Surrogate-model predictions for materials that may not exist (not simulated directly)

With ML-r2SCAN meta-GGA, we obtain for a-Si16.2Ta10Zr6.1O63.6N4.1 (remark: a learned potential made the glass) a static dielectric constant of 9.7. Calculations on cobalt-tantalum-boron metallic glass (78 at.% Co, 17 at.% Ta and 5 at.% B) with ML-r2SCAN meta-GGA (remark: a learned potential made the glass) yield a formation energy of 0.06 eV/atom. With ML-r2SCAN meta-GGA, we obtain for a neutral Zn monovacancy in orthorhombic Zn6Au5 (#71) (at the Zn-rich extreme) a formation energy of 0.24 eV. Calculations on tetragonal Sr2YInO (#123) with ML-r2SCAN meta-GGA yield a plasma frequency of 0.81 eV. Calculations on Pm-3n Mo3Ge(110) on Pnma CaZrO3(100) with ML-r2SCAN+rVV10 with HSE06 band edges (remark: this method failed a lab check) yield an electron barrier of 1.36 eV. With ML-r2SCAN+rVV10, we obtain for a-Hf13.5Zr12.8Al8.3O65.3 (remark: a learned potential made the glass) a formation energy of -3.59 eV/atom. With ML-r2SCAN meta-GGA, we obtain for Y3Cd on amorphous HfO2 (remark: a learned potential made the glass; this method failed a lab check) an effective work function of 3.29 eV. With ML-HSE06 hybrid DFT, we obtain for hexagonal W7MoSe16 (#187) an electronic permittivity of 11.6.